Surrogate-model predictions for possibly hypothetical materials

With ML-r2SCAN shifted to the HSE06 gap, we obtain for Ca3PbF2 in #63 an ideal solar cell efficiency for a 0.5 μm thick absorber with direct absorption only of 25 %.
With ML-r2SCAN+rVV10 shifted to the HSE06 gap, we obtain for Na3PuBr6 in #146 an ideal solar cell efficiency for a 0.5 μm thick absorber with direct absorption only of 0 %.
Calculations on cubic antiperovskite Na3HTe with ML-r2SCAN shifted to the HSE06 gap yield an ideal solar cell efficiency for a 0.5 μm thick absorber with direct absorption only of 0 %.
With ML-r2SCAN+rVV10 shifted to the HSE06 gap, we obtain for Nb4I4Br7ClO4 in P-3m1 an ideal solar cell efficiency for a 0.5 μm thick absorber with direct absorption only of 24 %.